None of the values below was calculated or measured; each is a machine-learned estimate of what the named method would yield. Some random noise has been added.

Based on ML-HSE06, the neutral-pair binding energy (positive when the pair is more stable than its separate neutral parts) for cubic BN with Au substituting for B sitting right next to the Sb_B substitutional defect is estimated at 4.19 eV.
If you need the relaxed work of separation (impurity left on the energetically preferred surface) for a film of V(110) on NaF(001) (rock salt structure) with S at a dose of 9.6e14 cm^-2 at the interface (remark: not checked against measurements), ML-r2SCAN gives about 0.3 J/m2.
In the ML-HSE06 description of a pair of adjacent defects in SiGe, ordered as zinc blende (the real alloy is random) comprising the Ba-on-Si substitution and an extra Sc atom between lattice sites, the pair binding strength (energy by which the neutral pair lies below its separate neutral constituents) is 3.31 eV.
We consider germanium containing one La atom in place of a host Ge atom and the F interstitial as nearest neighbours (remark: all defects neutral), for which the ML-HSE06 binding energy is 1.5 eV.
The segregation energy (energy change on moving the dopant from inside the semiconductor to its most stable interface site) obtained with ML-r2SCAN for Rh2Sb on Si(110) with one Ge atom in place of a host Si atom at the interface (remark: an idealized interface) is about -0.04 eV.
